Estimates for ideal, clean interfaces

* orthorhombic V₃B₄ (112)/TiSi2-type RuAl₂ (001) interface: estimated r2SCAN+rVV10 (remark: this method failed a lab check: work of separation) work of separation per unit area 3.73 J/m2
* cubic TbHg (100)/TaN (101̄0) [P6̄2m] interface: estimated r2SCAN+rVV10 work of separation per unit area 3.97 J/m2
* hexagonal Cr₂AlC (0001)/trigonal CaCd₂As₂ (0001) interface: estimated r2SCAN+rVV10 (remark: this method failed a lab check: work of separation) work of separation per unit area 2.46 J/m2
* fcc Pb (111)/cubic ScB₁₂ (110) interface: estimated r2SCAN+rVV10 work of separation per unit area 1.83 J/m2
* Pnma IrGe(011) on Pnma FeB(001): estimated r2SCAN+rVV10 work of separation per unit area 3.03 J/m2
* fcc Co (111)/hexagonal Sr₃GaN₃ (0001) interface: estimated r2SCAN+rVV10 (remark: this method failed a lab check: work of separation) work of separation per unit area 2.31 J/m2
* cubic PbSe (110)/rhombohedral RbSmO₂ (101̄4) interface: estimated r2SCAN+rVV10 work of separation per unit area 0.54 J/m2
* tetragonal FeNi (100)/cubic Lu₂O₃ (110) interface: estimated r2SCAN+rVV10 (remark: this method failed a lab check: work of separation) work of separation per unit area 1.99 J/m2